Crystal & Method & Electron barrier [eV] \\
\hline
Rh(111) on ZrO2(210) (polar orthorhombic hafnia structure) & ML-r2SCAN+rVV10 with HSE06 band edges & 2.5 \\
Sb(0001) on CaSnO3(001) (orthorhombic perovskite structure) & ML-r2SCAN+rVV10 with HSE06 band edges & 0.8 \\
CaWO₄(001)–Au(111) interface & ML-r2SCAN+rVV10 with HSE06 band edges & 1.9 \\
polar orthorhombic hafnia-type HfO₂(110)–Cu₃Au(111) interface & ML-r2SCAN+rVV10 with HSE06 band edges & 2.9 \\
K-terminated KMgF₃(001)–Cd(0001) interface & ML-r2SCAN+rVV10 with HSE06 band edges & 4.8 \\
YPO₄(100)–CuPd(110) interface & ML-r2SCAN+rVV10 with HSE06 band edges & 4.0 \\
CoAl(110) on NaCl(110) (rock salt structure) & ML-r2SCAN+rVV10 with HSE06 band edges & 2.6 \\
Y₂O₃(110)–Pt(001) interface & ML-r2SCAN+rVV10 with HSE06 band edges & 3.0 \\
SrF₂(110)–Cu₃Au(111) interface & ML-r2SCAN+rVV10 with HSE06 band edges & 4.2 \\
KCl(001)–Pd(001) interface & ML-r2SCAN+rVV10 with HSE06 band edges & 2.8 \\
Tl(0001) on Sr2TiO4(001) (K2NiF4 structure) & ML-r2SCAN+rVV10 with HSE06 band edges & 0.9 \\
corundum-type In₂O₃(0001)–NiAl(110) interface & ML-r2SCAN+rVV10 with HSE06 band edges & -0.6 \\
Sr-terminated SrHfO₃(010)–Mo(110) interface & ML-r2SCAN+rVV10 with HSE06 band edges & 1.7 \\
ZnF₂(110)–Ir(001) interface & ML-r2SCAN+rVV10 with HSE06 band edges & 2.2 \\
NaF(001)–Cu(001) interface & ML-r2SCAN+rVV10 with HSE06 band edges & 4.0 \\
corundum-type In₂O₃(0001)–Zn(0001) interface & ML-r2SCAN+rVV10 with HSE06 band edges & -0.4 \\
rutile-type GeO₂(101)–CuAu(101) interface & ML-r2SCAN+rVV10 with HSE06 band edges & 0.6 \\
CeO₂(110)–Re(0001) interface & ML-r2SCAN+rVV10 with HSE06 band edges & 0.7 \\
Li₂O(110)–CuZn(110) interface & ML-r2SCAN+rVV10 with HSE06 band edges & 3.6 \\
GaN(101̄0)–Co(0001) interface & ML-r2SCAN+rVV10 with HSE06 band edges & 1.3 \\
BeO(101̄0)–Cr(110) interface & ML-r2SCAN+rVV10 with HSE06 band edges & 5.0 \\
LaOCl(001)–Hf(0001) interface & ML-r2SCAN+rVV10 with HSE06 band edges & 1.2 \\
KTaO₃(110)–Ir(001) interface & ML-r2SCAN+rVV10 with HSE06 band edges & 0.2 \\
SrF₂(110)–Au(001) interface & ML-r2SCAN+rVV10 with HSE06 band edges & 5.0 \\